Neither calculated nor measured, every value below is a machine-learned model's estimate of what the named method would find. Some random noise has been added.

We report the surrogate r2SCAN relaxed work of separation (impurity left on the energetically preferred surface) for the interface between Ni(001) and rutile-type TiO2(110) containing N at 0.38 monolayer coverage (remark: not checked against measurements) as 0.1 J/m2.
Within surrogate r2SCAN, the relaxed work of separation (impurity left on the energetically preferred surface) for an interface holding 12.4 atoms of P per square nanometre between Sr(111) and Al-ended Ti2AlC(0001) (211 MAX structure) (remark: not checked against measurements) comes to about 1.28 J/m2.
The value we adopt for the surrogate r2SCAN+rVV10 work of separation (relaxed, with the impurity staying on whichever surface gives the lower energy) of the Sb(0001)/MnP-type NiGe(011) stack with a sheet density of 8.4e14 Al atoms per cm² between the layers (remark: this method has passed no lab check, and failed one on pairs that react) is 0.83 J/m2.
Surrogate r2SCAN+rVV10 puts the work of separation for a layer of AgMg(110) on a substrate of α-MoB-type MoB(112) with 1.3e15 atoms/cm² of H sandwiched between them (remark: this method has passed no lab check, and failed one on pairs that react) at about 1.79 J/m2.
Using surrogate r2SCAN, we find that the relaxed work of adhesion for MnP-type NiSi(111) coated with NiAl(110), with 7.0e14 B atoms per square centimetre at the boundary (remark: not checked against measurements) is 2.58 J/m2.
Property: work of separation (relaxed, with the impurity staying on whichever surface gives the lower energy); system: the Cu(111)/corundum-type Al2O3(11-20) boundary decorated with 0.53 ML of B (remark: this method failed a lab check: a work of adhesion's change between two substrates); surrogate r2SCAN+rVV10 value: about 1.55 J/m2.
The relaxed separation work (lower of the values for leaving the impurity on the film or on the substrate) for Al-ended 211 MAX-type Ti2AlC(0001) coated with Co(0001), with Mn impurities at 5.5e14 cm⁻² at the boundary (remark: not checked against measurements), according to surrogate r2SCAN, is 4.83 J/m².
Property: relaxed interfacial work of separation; system: an overlayer of Sb(0001) on C-ended W2C(110) (ζ-Fe2N structure) with H at an areal density of 12.5 nm^-2 at the buried interface (remark: this method has passed no lab check, and failed one on pairs that react); surrogate r2SCAN+rVV10 value: 0.48 J/m².
Next is the Au(001)/baddeleyite-type HfO2(111) interface after the addition of Ti at a coverage of 1.08 ML (remark: not checked against measurements), where surrogate r2SCAN puts the work of adhesion (energy per area to part the interface into relaxed surfaces, leaving the impurity where the energy is lower) at about 1.9 J/m2.
The relaxed work of separation (cost per unit area of detaching the film, with the impurity on the more favourable face) that surrogate r2SCAN+rVV10 assigns to the interface between Y(0001) and Ta-ended Ta2B(001) (CuAl2 structure) containing C impurities at 1.3e15 cm⁻² (remark: this method has passed no lab check, and failed one on pairs that react) is about 4.1 J/m².
This section concerns the Cu(111)/Nb-ended NbB2(0001) (aluminium diboride structure) junction incorporating 12.0 Cl atoms per square nanometre (remark: this method has passed no lab check, and failed one on pairs that react), whose relaxed interfacial work of separation in surrogate r2SCAN+rVV10 is 0.6 J/m².
For Ce(111)/rock salt-type ZrC(001) with 8.1 atoms of B per square nanometre between film and substrate (remark: this method has passed no lab check, and failed one on pairs that react), the work of separation at the surrogate r2SCAN+rVV10 level of theory is about 2.6 J/m2.
